BaSrNi4F12 in Pbam; ML-r2SCAN+U; hole mass: 15.4 m_e
Cd2PbS2O7 in P3; ML-r2SCAN, averaged at 300 K, over all directions; mean hole mass: 2.47 mₑ
Mg2Tl4Fe2Cl13 in R3; ML-r2SCAN+U+rVV10; hole mass: 4.2 m_e
TlAcSeS in R3m; ML-r2SCAN+rVV10; hole mass: 0.46 m_e
Zn2SeCl2 in P-3m1; ML-r2SCAN+rVV10; hole mass: 1.35 m_e
RbKZnBr4 in P2_1/m; ML-r2SCAN+rVV10; hole mass: 1.33 m_e
C2H8Li2N8O8 in C2/c; ML-r2SCAN+rVV10; hole mass: 9.0 m_e
RbCrTa2Se7 in C2; ML-r2SCAN+rVV10; hole mass: 1.36 m_e